Estimates for ideal, clean interfaces

estimated r2SCAN+rVV10 predicts that TiIr3(100) [Pm-3m] on a ditantalum boride (001) [I4/mcm] substrate has an interface separation energy of 6.18 J/m2.